Approximate values from a learned model for materials that may not exist (not calculations).

According to ML-r2SCAN meta-GGA, a crystalline Rh3Ru gate electrode on zirconia (remark: a learned potential made the glass; this method failed a lab check) has an effective work function of 4.78 eV. According to ML-r2SCAN meta-GGA, crystalline Hf3TiC4 on amorphous ZrO2 with 2 O/nm² between them (remark: a learned potential made the glass; this method failed a lab check) has an effective work function of 3.49 eV. At the ML-r2SCAN meta-GGA level, crystalline Ta3TiN4 on amorphous Al2O3 with 2 O/nm² between them (remark: a learned potential made the glass; this method failed a lab check) shows an effective work function of 5.03 eV. According to ML-r2SCAN meta-GGA, Ir3Zn on amorphous ZrO2 (remark: a learned potential made the glass; this method failed a lab check) has an effective work function of 4.53 eV. According to ML-r2SCAN meta-GGA, a crystalline ZrTi gate electrode on hafnium oxide (remark: a learned potential made the glass; this method failed a lab check) has an effective work function of 3.59 eV. According to ML-r2SCAN meta-GGA, a crystalline WZrC2 gate electrode on hafnium silicate (remark: a learned potential made the glass; this method failed a lab check) has an effective work function of 4.26 eV. At the ML-r2SCAN meta-GGA level, crystalline MoZn on amorphous SiO2 (remark: a learned potential made the glass; this method failed a lab check) shows an effective work function of 4.13 eV. According to ML-r2SCAN meta-GGA, crystalline Zr3MoC4 on amorphous Al2O3 (remark: a learned potential made the glass; this method failed a lab check) has an effective work function of 3.91 eV.